Estimates, from a fitted model

# ML-estimated formation enthalpy per atom [eV/atom]; ML-estimated bulk modulus [GPa]; ML-estimated atomic volume [Å³]; ML-estimated Debye temperature θ_D [K]
CrScSi2O7 | -3.1 174 10.65 732
auric iodide | -0.06 13.0 37.5 104
Sn3La5 | -0.79 49.5 33.4 195
caesium tribromide | -1.1 7.3 38.1 98.6
Pb4Ag2CBr14 | -0.68 19.8 30.0 111
Na9CeTe6 | -1.2 23.5 31.5 196
rhombohedral H41Ir8 (R-3) | 0.08 29.4 8.17 266
trigonal In3Co2 (P-3m1) | -0.03 110 17.61 299
NiEu | -0.21 42.9 23.3 184
I2O7 | -0.14 28.2 14.39 275
terbium sesquiselenide | -2.1 75 24.7 239
Mn3S2 | -0.68 70 15.71 346
BiIn3O6 | -1.7 148 13.35 364
Ni4As2O9 | -1.4 156 10.46 536
Hf2Ga3H16 | -0.03 26.1 10.05 322
ReGe | -0.08 224 14.80 332
hexagonal NiFe6Ge6 (P6/mmm) | -0.15 156 13.13 418
ClH4NbO4 | -1.6 26.7 11.75 317
monoclinic Y2RbBr7 (P21/c) | -2.2 13.8 34.4 137
FeInTe3 | -0.25 30.6 28.8 165
tetragonal dizirconium carbide (I4/mmm) | -0.8 137 16.96 393
sodium lanthanum oxide | -3.0 78 15.98 380
TbNaH4 | -0.52 41.2 11.77 397
HgAgSCl | -0.43 26.1 24.4 119